Au2 Se1 Ta1 (Cm, monoclinic) by ML-r2SCAN → imaginary part of the dielectric constant at a wavelength of 633 nm 16
Al9 Cu1 Sn2 Zr5 (Immm, orthorhombic) by ML-r2SCAN → imaginary part of the dielectric constant at a wavelength of 633 nm 23
Cu3 La1 Zn2 (P6/mmm, hexagonal) by ML-r2SCAN → imaginary part of the dielectric constant at a wavelength of 633 nm 10
Ba3ZnIrRh3 (Fm-3m) by ML-r2SCAN → imaginary part of the dielectric constant at a wavelength of 633 nm 17
Ca3 Ni4 Sb4 (Immm, orthorhombic) by ML-r2SCAN → imaginary part of the dielectric constant at a wavelength of 633 nm 11
Pt1 Sr2 (P$\bar{3}$m1, trigonal) by ML-r²SCAN+rVV10 → imaginary part of the dielectric constant at a wavelength of 633 nm 8
Mo1 P2 Pd3 (Pmc2$_{1}$, orthorhombic) by ML-r2SCAN → imaginary part of the dielectric constant at a wavelength of 633 nm 21
Ca3 Ga2 (Cmc2$_{1}$, orthorhombic) by ML-r²SCAN+rVV10 → imaginary part of the dielectric constant at a wavelength of 633 nm 14
YSc7Cr8In16N32 (P-43m) by ML-r2SCAN → imaginary part of the dielectric constant at a wavelength of 633 nm 4
ordered Ta$_{0.5}$Nb$_{2.5}$C$_{2}$ (Cmcm, orthorhombic) by ML-r2SCAN → imaginary part of the dielectric constant at a wavelength of 633 nm 23
Mo1 V2 Zr1 (Fm$\bar{3}$m, cubic) by ML-r2SCAN → imaginary part of the dielectric constant at a wavelength of 633 nm 26
La2Hf2Ge3 (P-31m) by ML-r2SCAN → imaginary part of the dielectric constant at a wavelength of 633 nm 17
Mg1 P1 Pd1 (Pnma, orthorhombic) by ML-r2SCAN → imaginary part of the dielectric constant at a wavelength of 633 nm 6
B4 Ir1 Rh5 (C2/m, monoclinic) by ML-r2SCAN → imaginary part of the dielectric constant at a wavelength of 633 nm 16
thorium monotelluride (Fm$\bar{3}$m, cubic) by ML-r²SCAN+rVV10 → imaginary part of the dielectric constant at a wavelength of 633 nm 6
Bi1 Nb2 Pd9 (P4/mmm, tetragonal) by ML-r2SCAN → imaginary part of the dielectric constant at a wavelength of 633 nm 36
Ba3 Si3 Zn1 (Imm2, orthorhombic) by ML-r2SCAN → imaginary part of the dielectric constant at a wavelength of 633 nm 12
Ag4 Hf5 Pb12 Zr15 (P$\bar{4}$m2, tetragonal) by ML-r2SCAN → imaginary part of the dielectric constant at a wavelength of 633 nm 20
B2 Ni1 Tm1 (Pnma, orthorhombic) by ML-r2SCAN → imaginary part of the dielectric constant at a wavelength of 633 nm 19
La1 Rh1 Sb2 (Cmcm, orthorhombic) by ML-r2SCAN → imaginary part of the dielectric constant at a wavelength of 633 nm 17
Co2 In1 Nb4 Si1 (P$\bar{6}$m2, hexagonal) by ML-r2SCAN → imaginary part of the dielectric constant at a wavelength of 633 nm 25
Sc4Sn3 (I-43d) by ML-r2SCAN → imaginary part of the dielectric constant at a wavelength of 633 nm 17
Au1 Pt2 Zn5 (Fmmm, orthorhombic) by ML-r2SCAN → imaginary part of the dielectric constant at a wavelength of 633 nm 12
Nb4GaGeC2 (P-6m2) by ML-r2SCAN → imaginary part of the dielectric constant at a wavelength of 633 nm 19
Au1 Ba1 Ga3 Sr8 (P4/nmm, tetragonal) by ML-r2SCAN → imaginary part of the dielectric constant at a wavelength of 633 nm 12
Cu7 Hf1 (Fm$\bar{3}$m, cubic) by ML-r2SCAN → imaginary part of the dielectric constant at a wavelength of 633 nm 21
Ca12Mn3AlNi3 (Im-3) by ML-r2SCAN → imaginary part of the dielectric constant at a wavelength of 633 nm 12
Ag1 Cu2 La3 Pt3 (P$\bar{6}$2m, hexagonal) by ML-r2SCAN → imaginary part of the dielectric constant at a wavelength of 633 nm 14
O3 P3 S1 Y8 (R$\bar{3}$m, rhombohedral) by ML-r²SCAN+rVV10 → imaginary part of the dielectric constant at a wavelength of 633 nm 6
Ga3 Pd1 Y1 (Cmmm, orthorhombic) by ML-r2SCAN → imaginary part of the dielectric constant at a wavelength of 633 nm 17
TiCu4Zn (F-43m) by ML-r2SCAN → imaginary part of the dielectric constant at a wavelength of 633 nm 25
As2 B1 Pd8 (C2/m, monoclinic) by ML-r2SCAN → imaginary part of the dielectric constant at a wavelength of 633 nm 18